Q: What does ML-HSE06 hybrid DFT give for interstitial H in SnGe3O8 (space group Immm) (remark: further charges may be stable)?
A: The (+1/0) donor level above the valence band is 3.3 eV.

Q: What does an ML model of the study of adsorption in HSE06 (starting from r²SCAN's structures) give for a (100) slab of Na6CeO5 (space group Cmcm)?
A: The HSE06 adsorption energy of H is -0.7 eV.

Task: estimate the ML-revTPSS result for InMo28W3 (space group P21/c).
Answer: ΔHf 0.0 eV/atom

Q: What does ML-r²SCAN, quasi-harmonic to first order give for Fe7N (space group Im-3m)?
A: The mean linear thermal expansion coefficient at 300 K from r2SCAN is 10 10⁻⁶/K.

Q: What does ML-r²SCAN+U give for Ga2Fe9CoBiO18 (space group R3m)?
A: The effective mass of a hole (m*h) is 6 m_0.

Task: estimate the ML-r²SCAN with hybrid band edges result for an a-Y0.9Sm0.1O1.5/SiGe3 gate stack (remark: a learned potential made the glass; this method failed a lab check; 4f levels left out).
Answer: ΔEc (Y0.9Sm0.1O1.5 minus SiGe3) 2.2 eV

Task: estimate the ML-r²SCAN+rVV10 with HSE06 band edges result for ML Sb2Te3 supported on WSi2 (110) (remark: this method failed a lab check).
Answer: electron injection barrier -0.2 eV

Task: estimate the ML-r2SCAN meta-GGA result for the (010) surface of LaPtIn2 (space group Cmcm).
Answer: WF 3.1 eV

Q: What does ML-r2SCAN meta-GGA give for La2AgAl7 (space group P4mm)?
A: The ΔHf is -0.4 eV/atom.

Q: What does ML-r²SCAN+rVV10 give for S0.56Se0.3Ge0.14 glass (remark: a learned potential made the glass)?
A: The modulus of elasticity is 11 GPa.

Q: What does ML-r2SCAN meta-GGA give for KAg3GaTa3O12 (space group P21/m)?
A: The predicted Eg is 0.0 eV.

Task: estimate the ML-HSE06 hybrid DFT result for the point defect Li_i in Li2Pd(BrO3)6 (space group P3) (remark: further charges may be stable).
Answer: (+1/0) donor level above the valence band 2.3 eV